Calculated results with some random noise added

The Zn_Al–Li_Al pair in aluminium nitride was studied in approximate DFT-HSE06, where its E(-2/-1) - E_VBM equals 1.65 eV.